# Output of a DFT surrogate for known or invented materials

Within ML-r2SCAN with HSE06 band edges, Au3Cu on β-Ga2O3 (001) (remark: this method failed a lab check) is found to have an electron barrier of 1.4 eV.

The (111) facet of cubic Ca(VO3)2 in Pa-3 was studied in ML-DFT (PBEsol), where its ionization potential equals 7.9 eV.

The (103) facet of tetragonal Pt2Au in I4/mmm was studied in ML-DFT (r2SCAN), where its surface energy equals 1.4 J/m².

a Ti3Rh gate on a-ZrO2 was studied in ML-DFT (r2SCAN) (remark: a learned potential made the glass; this method failed a lab check), where its effective work function equals 3.8 eV.

Within ML-DFT (r2SCAN), the (001) facet of tetragonal Ca2IrAs2 in I4/mmm is found to have a surface energy of 0.5 J/m².

glassy Ti0.69B0.31O1.483N0.241 was studied in ML-r2SCAN+rVV10 (remark: a learned potential made the glass), where its formation energy equals -2.8 eV/atom.

glassy Ge13As38Se22S27 (at.%) was studied in ML-r2SCAN+D3 (remark: a learned potential made the glass), where its formation energy equals -0.1 eV/atom.

A P atom occupying a S lattice site (P_S) in cubic BiRhS in P213 was studied in ML-r2SCAN with HSE06 band edges (remark: further charges may be stable), where its transition level above valence band (0/-1) equals 0.0 eV.

Within ML-DFT (r2SCAN), a dilute solid solution of palladium in tetragonal As (arsenic) in I41/amd is found to have a heat of solution from its element of -0.4 eV.

Within ML-DFT (r2SCAN), rhombohedral Hf2Sc4As3N3O6 in R3m is found to have a bulk modulus of 138 GPa.

Within ML-DFT (r2SCAN), cubic Hf4NiRh in F-43m is found to have a shear modulus of 40 GPa.

Within ML-r2SCAN+rVV10, a thulium (0001)/magnesium aluminate (100) junction (remark: this method failed a lab check) is found to have a work of separation of 3.0 J/m².